These calculated values have been blurred a little, so none is exact

Formula & Space group & System & Method & Remark & Result \\
\hline
wurtzite GaN & P63mc & Ge on Ga's site next to interstitial H & approximate DFT-HSE06 & - & binding energy E_b for neutral pair from neutral constituents (positive = bound) 1.8 eV \\
4H-carborundum & - & F atom occupying a C lattice site next to a N atom occupying a C lattice site (F_C–N_C) & approximate DFT-HSE06 & F_C–N_C(+4) may not be converged & binding energy E_b for Fermi level at the valence band maximum (positive = bound) -1.17 eV \\
β-gallium sesquioxide & - & Al atom occupying a Ga lattice site next to a Mg atom occupying a Ga lattice site (Al_Ga–Mg_Ga) & approximate DFT-HSE06 & - & binding energy E_b for Al_Ga^0 + Mg_Ga^0 ⇌ (Al_Ga-Mg_Ga)^0 (positive = bound) 0.19 eV \\
diamond cubic elemental silicon & - & substitutional Se next to a Ni interstitial defect (Se_Si–Ni_i) & approximate DFT-HSE06 & - & binding energy E_b for Fermi level at the valence band maximum (positive = bound) 0.22 eV \\
wurtzite aluminium nitride & P63mc, #186 & Mg atom occupying an Al lattice site next to a Mg atom occupying an Al lattice site (Mg_Al–Mg_Al) & approximate DFT-HSE06 & - & binding energy E_b for Fermi level in the middle of the gap (positive = bound) -0.79 eV \\
HfSiO4 & I41/amd & Si on Hf's site next to a vacancy of Hf & approximate DFT-HSE06 & - & binding energy E_b for Si_Hf^0 + V_Hf^- ⇌ (Si_Hf-V_Hf)^- (positive = bound) 2.65 eV \\
monoclinic hafnium(IV) oxide & - & Nb atom occupying a Hf lattice site next to interstitial O (Nb_Hf–O_i) & approximate DFT-HSE06 & - & binding energy E_b for Fermi level at the host's own trapped hole's level (positive = bound) -0.84 eV \\